# Output of a DFT surrogate (not simulated directly)

| Formula | Method | Remark | Ec(second layer) - Ec(first layer) [eV] |
|---|---|---|---|
| β-In₀.₅Al₀.₅GaO₃/β-Ga₁.₅Al₀.₅O₃ heterojunction on β-Al₁.₅In₀.₂₅Ga₀.₂₅O₃(010) | an ML model of a dielectric-dependent hybrid with spin–orbit coupling | this method failed a lab check | 0.7 |
| Ba₀.₅Sr₀.₅Hf₀.₂₅Ge₀.₇₅O₃/LaIn₀.₅Ga₀.₅O₃ heterojunction on AgTa₀.₂₅Nb₀.₇₅O₃(001) | an ML model of a dielectric-dependent hybrid with spin–orbit coupling | this method failed a lab check | 1.4 |
| β-AlGaO₃/β-Al₀.₂₅In₀.₂₅Ga₁.₅O₃ heterojunction on β-Al₁.₅In₀.₂₅Ga₀.₂₅O₃(001) | an ML model of a dielectric-dependent hybrid with spin–orbit coupling | this method failed a lab check | -1.0 |
| Sr0.5Pb0.5HfO3/LaGa0.25Sc0.75O3 on YInO3(001) | an ML model of a dielectric-dependent hybrid with spin–orbit coupling | this method failed a lab check | 1.5 |
| BaTi₀.₇₅Zr₀.₂₅O₃/YScO₃ heterojunction on AgTa₀.₇₅Nb₀.₂₅O₃(001) | an ML model of a dielectric-dependent hybrid with spin–orbit coupling | this method failed a lab check | 3.3 |
| NaSbO3/BiGa0.25Sc0.75O3 on KTaO3(001) | an ML model of a dielectric-dependent hybrid with spin–orbit coupling | this method failed a lab check | 2.1 |
| SrZr0.75Hf0.25O3/KTa0.5Sb0.5O3 on SrGeO3(001) | an ML model of a dielectric-dependent hybrid with spin–orbit coupling | this method failed a lab check | -0.7 |
| β-Ga₀.₇₅Al₁.₂₅O₃/β-Ga₁.₂₅Al₀.₇₅O₃ heterojunction on β-Al₀.₂₅In₀.₂₅Ga₁.₅O₃(010) | an ML model of a dielectric-dependent hybrid with spin–orbit coupling | this method failed a lab check | -0.5 |
| SrTi₀.₅Hf₀.₅O₃/LaSc₀.₅Al₀.₅O₃ heterojunction on SrTiO₃(001) | an ML model of a dielectric-dependent hybrid with spin–orbit coupling | this method failed a lab check | 1.8 |
| β-Ga₁.₂₅Al₀.₇₅O₃/β-Al₁.₂₅In₀.₅Ga₀.₂₅O₃ heterojunction on β-In₀.₂₅Ga₁.₇₅O₃(010) | an ML model of a dielectric-dependent hybrid with spin–orbit coupling | this method failed a lab check | -0.3 |
| CaZrO₃/Ag₀.₅K₀.₅TaO₃ heterojunction on K₀.₅Ag₀.₅TaO₃(001) | an ML model of a dielectric-dependent hybrid with spin–orbit coupling | this method failed a lab check | -2.0 |
| β-Al₀.₂₅In₀.₅Ga₁.₂₅O₃/β-Ga₁.₇₅Al₀.₂₅O₃ heterojunction on β-In₀.₅Ga₁.₅O₃(2̄01) | an ML model of a dielectric-dependent hybrid with spin–orbit coupling | this method failed a lab check | 0.0 |
| β-Al₀.₇₅In₀.₅Ga₀.₇₅O₃/β-Ga₁.₇₅Al₀.₂₅O₃ heterojunction on β-Al₀.₂₅Ga₁.₇₅O₃(2̄01) | an ML model of a dielectric-dependent hybrid with spin–orbit coupling | this method failed a lab check | 0.0 |
| β-Ga₁.₂₅Al₀.₇₅O₃/β-Al₁.₂₅In₀.₂₅Ga₀.₅O₃ heterojunction on β-Al₀.₇₅In₀.₂₅GaO₃(010) | an ML model of a dielectric-dependent hybrid with spin–orbit coupling | this method failed a lab check | 0.0 |
| NaSbO₃/BiGaO₃ heterojunction on BiAl₀.₇₅Ga₀.₂₅O₃(001) | an ML model of a dielectric-dependent hybrid with spin–orbit coupling | this method failed a lab check | 1.4 |
| SrTiO₃/SrGeO₃ heterojunction on NaTa₀.₅Sb₀.₅O₃(001) | an ML model of a dielectric-dependent hybrid with spin–orbit coupling | this method failed a lab check | -1.3 |